At the ML-r2SCAN+rVV10 with HSE06 band edges level, a PdSb2(100) contact on Cu2CdSiSe4(010) (remark: this method failed a lab check) shows a hole barrier of 0.88 eV. According to ML-r2SCAN+rVV10 with HSE06 band edges, P4/nmm ZrS(001) on P-31m BaSb2O6(10-11) (remark: this method failed a lab check) has a hole barrier of 4.48 eV. According to ML-r2SCAN+rVV10 with HSE06 band edges, a LaGa2(10-11) contact on SiGe(110) (remark: this method failed a lab check) has a hole barrier of 0.25 eV. At the ML-r2SCAN+rVV10 with HSE06 band edges level, a V6Si5(110) contact on Li2PdO2(001) (remark: this method failed a lab check) shows a hole barrier of 2.18 eV.